At the ML-r²SCAN level, orthorhombic Ca5 In2 P6 (Pbam) (remark: without LO-TO splitting) shows a highest optical phonon frequency at Γ of 383 cm^-1.
According to ML-HSE, monoclinic C15H15Cl5Pd5N3Te3 (Cm) has an estimated energy band gap of 1.08 eV.
At the ML-r²SCAN+rVV10 level, amorphous In5Te58Se37 (remark: a learned potential made the glass) shows a Young's modulus (Y) of 18.7 GPa.
At the ML-r²SCAN+rVV10 level, Tl8Sb2Se9 (P3) shows a static k value of 26.5.